hexagonal BeO(11-20)/monoclinic YTaO4(001) was studied in ML-r2SCAN+rVV10 (remark: this method failed a lab check), where its work of separation equals 1.75 J m⁻². P213 ZrOS(110) on P-3m1 CaMg2Bi2(10-11) was studied in ML-r2SCAN+rVV10 (remark: this method failed a lab check), where its work of separation equals 0.76 J m⁻². cubic PbSe(111)/orthorhombic TaNi3(001) was studied in ML-r2SCAN+rVV10 (remark: this method failed a lab check), where its work of separation equals 1.63 J m⁻². tetragonal Cu2ZnGeTe4(001)/trigonal Ta2N(10-10) was studied in ML-r2SCAN+rVV10 (remark: this method failed a lab check), where its work of separation equals 2.49 J m⁻². Within ML-r2SCAN+rVV10, tetragonal Hf3Ge2(100)/orthorhombic CaTiO3(010) (remark: this method failed a lab check) is found to have a work of separation of 2.61 J m⁻². cubic Cu(110)/tetragonal TbVO4(100) was studied in ML-r2SCAN+rVV10 (remark: this method failed a lab check), where its work of separation equals 0.93 J m⁻². Within ML-r2SCAN+rVV10, monoclinic In2Si2O7(110)/cubic BaZrO3(110) (remark: this method failed a lab check) is found to have a work of separation of 1.69 J m⁻². Within ML-r2SCAN+rVV10, tetragonal Sn(110)/cubic VH2(111), coincidence cell 2 (remark: this method failed a lab check) is found to have a work of separation of 1.14 J m⁻². Within ML-r2SCAN+rVV10, Fddd TiGe2(111) on Fm-3m ThO2(110), fit 2 (remark: this method failed a lab check) is found to have a work of separation of 0.87 J m⁻². rhombohedral LaCuO3(10-14)/cubic DyNiSb(100) was studied in ML-r2SCAN+rVV10 (remark: this method failed a lab check), where its work of separation equals 3.46 J m⁻². Within ML-r2SCAN+rVV10, orthorhombic V2B3(010)/rhombohedral Ba3V2O8(01-12) (remark: this method failed a lab check) is found to have a work of separation of 1.38 J m⁻². P21/c Ag2SiS3(001) on Fm-3m TaN(100) was studied in ML-r2SCAN+rVV10 (remark: this method failed a lab check), where its work of separation equals 0.98 J m⁻².